Learned estimates of DFT results for real and hypothetical materials (not simulated directly):

Calculations on monoclinic NbW$_{17}$MoS$_{35}$ (Cm) with ML-r2SCAN+rVV10 yield a magnetization M of 0.00 μB/atom. Calculations on IrV2Se6 (C2/m) with ML-DFT (r2SCAN) yield a g(E$_{F}$) of 0.25 per eV per atom.